{"compound": "glassy Al₂₃Si₁₀.₇Hf₇.₄O₃₅.₃N₂₃.₆", "method": "ML-r2SCAN+rVV10", "remark": "a learned potential made the glass", "density [g/cm³]": 4.54}
{"compound": "CdS0.125Te0.875/Cd0.75Mg0.25Te on CdTe(001)", "method": "ML-HSE06 + spin-orbit coupling", "remark": "this method failed a lab check", "hole barrier from the first layer into the second [eV]": 0.13}
{"compound": "glassy silicon-tellurium-selenium (26 at.% Si, 15 at.% Te and 59 at.% Se)", "method": "ML-HSE06 hybrid DFT", "remark": "a learned potential made the glass", "predicted gap without tail states [eV]": 2.43}
{"compound": "Ni₃Si in contact with CdTe (001)", "method": "ML-r2SCAN meta-GGA", "interface energy [J/m²]": 1.32}